Properties predicted by machine learning for real and hypothetical materials:

With ML-DFT (r2SCAN), we obtain for ZrO2 with an AlCu overlayer, with 4.5 O/nm² at the interface (remark: a learned potential made the glass; this method failed a lab check) an effective work function of 3.7 eV. Calculations on the LaLu0.75Y0.25O3/BaZrO3 interface, strained to LaInO3 (001) with an ML model of a dielectric-dependent hybrid with spin–orbit coupling (remark: this method failed a lab check) yield a hole barrier from the first layer into the second of 0.7 eV.